However they are worded, all statements below give machine-learned estimates of the named method's results, not calculations or measurements. Some random noise has been added.

The ML-DFT (r2SCAN) functional places the dopant segregation energy (best interface site relative to the semiconductor interior, negative if the interface is preferred) for the PdSi (MnP type)/Ge(111) heterointerface hosting Sb at a site normally held by Ge (remark: an idealized interface) at -1.19 eV.
With the ML-r²SCAN+rVV10 functional, the work of adhesion (energy per area to part the interface into relaxed surfaces, leaving the impurity where the energy is lower) for Cr(110) on La2O3(0001) (A-type sesquioxide structure) with O at a coverage of 0.17 ML between them (remark: this method failed a lab check: a work of adhesion's change between two substrates) works out to about 1.62 J/m2.
For the complex binding energy for neutral defects (positive if bound) of the lithium-aluminum pair (Li(i)–Al(In)) in indium phosphide (InP), ML-hybrid DFT (HSE06) yields about 0.3 eV.
The Eb (neutral defects, > 0 is attractive) obtained with ML-hybrid DFT (HSE06) for an antimony-on-oxygen substitution complexed with an antimony-on-oxygen substitution in hexagonal La2O3 is about 0.72 eV.
For the dopant segregation energy (best interface site relative to the semiconductor interior, negative if the interface is preferred) of the Pt3Si (cementite type)/Ge(111) heterointerface hosting the Ru_i defect (remark: an idealized interface), ML-DFT (r2SCAN) yields -2.90 eV.
Within ML-DFT (r2SCAN), the dopant segregation energy (best interface site relative to the semiconductor interior, negative if the interface is preferred) for an interface between CuTe (relaxed from COD 1526237) and Si(100) containing a single Ta interstitial (remark: an idealized interface) comes to -0.16 eV.
The ML-DFT (r2SCAN) interfacial segregation energy (energy at the preferred interface site, taking the semiconductor interior as zero) for the Sr5Ge3/Si(110) interface with an interstitial Fe atom (remark: an idealized interface) is about -1.8 eV.
System: a pair of adjacent defects in MoTe2 monolayer comprising Mn at a site normally held by Te and the As_Mo substitutional defect; functional: ML-hybrid DFT (HSE06); neutral-pair binding energy: 1.6 eV.
Our ML-DFT (r2SCAN) estimate of the segregation energy (energy change on moving the dopant from inside the semiconductor to its most stable interface site) for interstitial Fe at the boundary between Si(100) and a film of a-SiO2 (remark: an idealized interface; a learned potential made the glass) is -0.7 eV.
Next is an interstitial Li atom sitting between the Yb3Ge5 (AlB2 type with ordered vacancies) film and the Si(111) surface (remark: an idealized interface), where ML-DFT (r2SCAN) puts the interface segregation energy (referenced to the dopant inside the semiconductor, negative if the best interface site attracts it) at -0.2 eV.
